Estimates, from a fitted model

compound | ML-estimated formation enthalpy [eV/atom]
CsH<sub>3</sub>SO<sub>5</sub> is -1.5
Cl<sub>6</sub>InLiRb<sub>2</sub> is -1.9
In<sub>2</sub>Ni<sub>3</sub> is -0.22
Cs<sub>3</sub>CuCl<sub>5</sub> is -1.8
Fe<sub>0.03</sub>Sc<sub>1.97</sub>O<sub>3</sub> is -3.9
GdCoN<sub>2</sub> is -0.9
NaSe3 is -0.48
Rb2SnH6 is -0.14